Approximate values from a learned model for known or invented materials (not simulated directly).

With ML-r2SCAN, quasi-harmonic to first order, we obtain for Sc4CdBiBPd (space group P3m1) a r2SCAN-calculated average linear thermal expansivity at T = 300 K of 12 ppm/K.